Neural-network predictions (not simulated directly)

With ML-HSE, we obtain for C7Br14NKO9P2 [P-1] an estimated band gap Eg of 3.37 eV.